According to ML-DFT (r2SCAN), the InAlP<sub>2</sub>(001)–InBi interface has a γ<sub>int</sub> of 0.5 J/m^2.

According to ML-DFT (r2SCAN), the InAlP<sub>2</sub>(001)–ScGa interface has a γ<sub>int</sub> of -0.8 J/m^2.

At the ML-DFT (r2SCAN) level, the CdTe(110)–LaSi<sub>2</sub> interface shows a γ<sub>int</sub> of -0.5 J/m^2.

According to ML-DFT (r2SCAN), the AlSb(001)–Rh<sub>2</sub>Sn interface has a γ<sub>int</sub> of 0.0 J/m^2.

At the ML-DFT (r2SCAN) level, the AlGaAs<sub>2</sub>(001)–Zr<sub>3</sub>Cu<sub>4</sub>Si<sub>2</sub> interface shows a γ<sub>int</sub> of 0.4 J/m^2.

According to ML-DFT (r2SCAN), the ZnO(0001)–Sc interface has a γ<sub>int</sub> of -7.1 J/m^2.

According to ML-DFT (r2SCAN), the Si(110)–TiPdGe interface, with Be segregated at the interface has a γ<sub>int</sub> of 0.6 J/m^2.

According to ML-DFT (r2SCAN), ScRh on InGaP2(001) has a γ<sub>int</sub> of 0.2 J/m^2.

According to ML-DFT (r2SCAN), the InAlAs<sub>2</sub>(110)–ErSi interface has a γ<sub>int</sub> of -0.1 J/m^2.

At the ML-DFT (r2SCAN) level, the GaP(110)–RhGa interface shows a γ<sub>int</sub> of 1.0 J/m^2.

At the ML-DFT (r2SCAN) level, NbIr on InAlAs2(110) shows a γ<sub>int</sub> of 0.9 J/m^2.

According to ML-DFT (r2SCAN), the H-terminated diamond(111)–Rh interface has a γ<sub>int</sub> of 1.4 J/m^2.

At the ML-DFT (r2SCAN) level, the AlGaN<sub>2</sub>(0001)–Gd interface shows a γ<sub>int</sub> of -2.0 J/m^2.

At the ML-DFT (r2SCAN) level, Ta5B6 on BP(001) shows a γ<sub>int</sub> of 2.1 J/m^2.

At the ML-DFT (r2SCAN) level, the ZnO(0001)–TaB<sub>2</sub> interface shows a γ<sub>int</sub> of -1.6 J/m^2.

At the ML-DFT (r2SCAN) level, the β-Ga<sub>2</sub>O<sub>3</sub>(001)–CaPb<sub>3</sub> interface shows a γ<sub>int</sub> of -0.9 J/m^2.

At the ML-DFT (r2SCAN) level, the AlP(001)–Ti interface shows a γ<sub>int</sub> of -0.8 J/m^2.

At the ML-DFT (r2SCAN) level, the O-terminated diamond(110)–ZrAs interface shows a γ<sub>int</sub> of -3.0 J/m^2.

At the ML-DFT (r2SCAN) level, YS on AlAs(110) shows a γ<sub>int</sub> of 0.4 J/m^2.

According to ML-DFT (r2SCAN), the Si(001)–YH<sub>2</sub> interface, with As segregated at the interface has a γ<sub>int</sub> of 0.1 J/m^2.

At the ML-DFT (r2SCAN) level, the Ge(111)–Eu interface shows a γ<sub>int</sub> of -2.1 J/m^2.

According to ML-DFT (r2SCAN), the 4H-SiC(0001)–Mg interface has a γ<sub>int</sub> of 1.1 J/m^2.

At the ML-DFT (r2SCAN) level, the 3C-SiC(110)–Ti<sub>2</sub>AlC interface shows a γ<sub>int</sub> of 0.5 J/m^2.

According to ML-DFT (r2SCAN), the Ge(111)–PdGa interface has a γ<sub>int</sub> of 0.7 J/m^2.

At the ML-DFT (r2SCAN) level, the In<sub>2</sub>AsP(110)–Pd<sub>2</sub>B interface shows a γ<sub>int</sub> of 0.4 J/m^2.

According to ML-DFT (r2SCAN), the AlGaN<sub>2</sub>(0001)–Zr<sub>2</sub>Pd interface has a γ<sub>int</sub> of -0.5 J/m^2.

At the ML-DFT (r2SCAN) level, the H-terminated diamond(111)–Hf interface shows a γ<sub>int</sub> of 1.0 J/m^2.

At the ML-DFT (r2SCAN) level, the α-Ga<sub>2</sub>O<sub>3</sub>(11-20)–Fe<sub>3</sub>Si interface shows a γ<sub>int</sub> of 1.3 J/m^2.

According to ML-DFT (r2SCAN), the CdS(10-10)–Mo<sub>2</sub>S<sub>3</sub> interface has a γ<sub>int</sub> of 0.6 J/m^2.

At the ML-DFT (r2SCAN) level, the GaSb(110)–CuS<sub>2</sub> interface shows a γ<sub>int</sub> of -0.1 J/m^2.

At the ML-DFT (r2SCAN) level, the InP(001)–WN interface shows a γ<sub>int</sub> of -1.1 J/m^2.

According to ML-DFT (r2SCAN), NbPtSi on InGaP2(001) has a γ<sub>int</sub> of 1.0 J/m^2.